Neural-network predictions for materials that may not exist:

ML-r2SCAN+rVV10 run on amorphous B0.75Na0.13Hf0.12O1.19N0.16 (remark: a learned potential made the glass) finished: mean coordination of the cations = 3.8